Machine-learning estimates, not calculations

- TiH2(112) (I4/mmm) deposited on Al(111) (Fm-3m): ML-r2SCAN+rVV10 separation work 1.87 J/m^2
- P63/mmc Mo2GaC(0001) on Pmn21 Cu2CdGeS4(110): ML-r2SCAN+rVV10 (remark: this method failed a lab check: work of separation) separation work 2.75 J/m^2
- P63/mmc TiSe(10-10) on Pm-3m HfIr3(100): ML-r2SCAN+rVV10 separation work 3.7 J/m^2
- Ac(110) (Fm-3m) deposited on LaFeO3(100) (Pnma): ML-r2SCAN+rVV10 (remark: this method failed a lab check: work of separation) separation work 1.69 J/m^2
- R-3m RbHoS2(0001) on P-421m BaS3(001): ML-r2SCAN+rVV10 separation work 0.3 J/m^2
- V2GaC(0001) (P63/mmc) deposited on NiSi3P4(102) (I-42m): ML-r2SCAN+rVV10 (remark: this method failed a lab check: work of separation) separation work 3.64 J/m^2
- NbAs(103) (I41md) deposited on Nb3B4(001) (Immm): ML-r2SCAN+rVV10 separation work 3.8 J/m^2
- NaI(100) (Fm-3m) deposited on GeO2(100) (P42/mnm): ML-r2SCAN+rVV10 separation work 0.32 J/m^2
- P4/mmm FePd(001) on Pnma PtSi(101): ML-r2SCAN+rVV10 separation work 3.56 J/m^2
- NiSi2(111) (Fm-3m) deposited on Ti(10-10) (P63/mmc): ML-r2SCAN+rVV10 separation work 4.07 J/m^2
- Cmcm ZrGe2(010) on P63/mmc WS2(0001): ML-r2SCAN+rVV10 (remark: this method failed a lab check: work of separation) separation work 0.87 J/m^2
- Gd2BiO2(001) (I4/mmm) deposited on WC(10-10) (P-6m2): ML-r2SCAN+rVV10 separation work 3.34 J/m^2
- Co(10-10) (P63/mmc) deposited on HoS(100) (Fm-3m): ML-r2SCAN+rVV10 separation work 2.42 J/m^2
- P4mm BaTiO3(210) on P42/mnm SnO2(100): ML-r2SCAN+rVV10 separation work 1.05 J/m^2
- YSb(100) (Fm-3m) deposited on MoN(10-10) (P63mc): ML-r2SCAN+rVV10 separation work 1.69 J/m^2
- PrCd(100) (Pm-3m) deposited on SrAgP(10-10) (P63/mmc): ML-r2SCAN+rVV10 (remark: this method failed a lab check: work of separation) separation work 1.54 J/m^2